Zr3GeO8 (Immm), interstitial Zn; an ML model of the study of a defect (r2SCAN, against HSE06's band edges) (remark: further charges may be stable); defect's formation energy in mid-gap, under the growth that favours it 1.45 eV